Estimated by a model fitted to DFT

diamond cubic Si in Fd-3m, Li at an interstitial site with Cr at an interstitial site as its nearest neighbour | ML-predicted HSE06 | pair binding energy for a Fermi level at mid-gap -0.17 eV
bixbyite In2O3 in Ia-3, Na_In-S_O pair | surrogate HSE06 (remark: shallow levels aren't counted) | location of ε(0/-2) above the valence band edge 2.44 eV
rock-salt MgO, complex of Ca substituting for Mg and interstitial N | estimated HSE06 | binding energy of the +1 complex 0.23 eV
rhombohedral LaAlO3 in R-3c, 1NN complex of N occupying one O site with the Ge-on-Al substitution | ML-estimated HSE06 | charge-conserving binding energy for Ge_Al(+1) + N_O(+1) → Ge_Al–N_O(+2) 0.1 eV